Predictions of a model fitted to DFT for real and hypothetical materials:

| crystal | method | remark | CBO (barrier for electrons) [eV] |
|---|---|---|---|
| amorphous Sc0.8Hf0.2O1.37N0.15/InAlAs2 stack | ML-r2SCAN with hybrid band edges | a learned potential made the glass; this method failed a lab check | 1.69 |
| amorphous P0.8Sc0.2S2.3 on InP | ML-r2SCAN with hybrid band edges | a learned potential made the glass; this method failed a lab check | 2.42 |